# Surrogate-model predictions for real and hypothetical materials (not simulated directly)

C10H14N3NaSn5S [P-1] / ML-r²SCAN+rVV10 shifted to the HSE06 gap / photon energy hν at the 10 per micron onset of direct absorption 3.2 eV